Neural-network predictions for known or invented materials (not simulated directly)

| Formula | Symmetry | Theory | Highest phonon frequency [cm-1] |
|---|---|---|---|
| triclinic Sr2Ti6Bi2Se9O5 | P-1, triclinic | ML-DFT-r2SCAN | 702 |
| rhombohedral Rb3In2Ag2Bi3Se10 | R-3, rhombohedral | ML-r2SCAN+rVV10 | 198 |
| orthorhombic PdAs2 | Pnnm, orthorhombic | ML-DFT-r2SCAN | 261 |
| BeCdSi2As4 | I-4 | ML-DFT-r2SCAN | 488 |
| rhombohedral InAsS2 | R-3m, rhombohedral | ML-DFT-r2SCAN | 341 |
| trigonal Ga14Bi2Se35S5 | P31m, trigonal | ML-DFT-r2SCAN | 355 |
| cubic MnBi2S4 | Fd-3m, cubic | ML-r2SCAN+U | 309 |
| triclinic KNa2Al2V2HS7 | P-1, triclinic | ML-r2SCAN+rVV10 | 1237 |